ML-r²SCAN predicts that tetragonal Pd<sub>2</sub>TeO<sub>6</sub> (space group P4<sub>2</sub>/mnm) has an energy of formation of -0.63 eV/atom.

ML-r²SCAN predicts that orthorhombic PdOsLu (space group Imma) has an energy of formation of -0.52 eV/atom.

ML-r²SCAN gives cubic CaCF<sub>6</sub> (space group F-43m) an energy of formation of -2.78 eV/atom.

ML-r²SCAN gives cubic FeSi<sub>53</sub> (space group F-43m) an energy of formation of 0.06 eV/atom.

ML-r²SCAN predicts that orthorhombic BiPt<sub>6</sub>Pd<sub>5</sub> (space group Immm) has an energy of formation of -0.07 eV/atom.

ML-r²SCAN predicts that orthorhombic Ga<sub>5</sub>Ir<sub>3</sub>Na<sub>2</sub> (space group Cmc2<sub>1</sub>) has an energy of formation of -0.35 eV/atom.

ML-r²SCAN predicts that tetragonal Zn<sub>2</sub>Nb<sub>6</sub>Y<sub>4</sub>N<sub>5</sub>O<sub>2</sub> (space group P4mm) has an energy of formation of -1.54 eV/atom.

ML-r²SCAN+rVV10 gives tetragonal Pt<sub>5</sub>Na<sub>4</sub>H<sub>2</sub> (space group P4/mnc) an energy of formation of -0.25 eV/atom.

ML-r²SCAN+U gives Mn2CrCuTe2O10 (space group P21) an energy of formation of -1.54 eV/atom.

ML-HSEsol predicts that HfBe6Zn3P2Se16 (space group P-1) has an energy of formation of -0.71 eV/atom.

ML-r²SCAN predicts that cubic PbCo<sub>3</sub>N (space group Pm-3m) has an energy of formation of 0.15 eV/atom.

ML-r²SCAN predicts that orthorhombic W<sub>10</sub>Zr<sub>2</sub>N<sub>13</sub> (space group Amm2) has an energy of formation of -0.72 eV/atom.